Predictions of a model fitted to DFT for materials that may not exist (not simulated directly).

We ran ML-DFT-HSE06 on S on F's site in Zn3Al2F12 (Pnnm) (remark: further charges may be stable) and found that its transition level above valence band (+1/0) is 2.8 eV.

We ran ML-DFT-HSE06 on the point defect Pb<sub>Tl</sub> in LaMo<sub>2</sub>O<sub>8</sub>Tl (I-4) (remark: further charges may be stable) and found that its transition level above valence band (+1/0) is 2.8 eV.

When a Cl atom occupying an O lattice site in NiBaO2 (Cmcm) is calculated with ML-DFT-HSE06 (remark: further charges may be stable), the transition level above valence band (+1/0) is 1.2 eV.

We ran ML-DFT-HSE06 on interstitial Cs in CsErZnO3 (Cmcm) (remark: further charges may be stable; 4f levels left out) and found that its transition level above valence band (+1/0) is 4.4 eV.